Machine-learning estimates for known or invented materials

germanium(IV) nitride [No. 176], interchange of one N atom and one Ge atom, charge: 0
functional: ML-r²SCAN
antisite pair formation energy (nearby sites): 8.62 eV

Y₆CuZn₅ [No. 65], interchange of one Y atom and one Zn atom, charge: 0
functional: ML-r²SCAN
antisite pair formation energy (nearby sites): 1.97 eV

Fe3Sn [P63/mmc], Fe and Sn on each other's sites, charge: 0
functional: ML-r²SCAN
antisite pair formation energy (nearby sites): 1.94 eV

ZnCu2 [Cmcm], Cu and Zn on each other's sites, charge: 0
functional: ML-r²SCAN
antisite pair formation energy (nearby sites): 0.12 eV

C20H20N2NiO10 [P-1], N and H on each other's sites, charge: 0
functional: ML-r²SCAN
antisite pair formation energy (nearby sites): 0.65 eV

C₁₂H₁₁NO₃ [No. 7], interchange of one H atom and one N atom, charge: 0
functional: ML-r²SCAN
antisite pair formation energy (nearby sites): 1.24 eV

Mo4GeSi7 [P-1], Ge and Si on each other's sites, charge: 0
functional: ML-r²SCAN
antisite pair formation energy (nearby sites): 0.05 eV

BIr₂Ru [No. 187], interchange of one B atom and one Ir atom, charge: 0
functional: ML-r²SCAN
antisite pair formation energy (nearby sites): 3.52 eV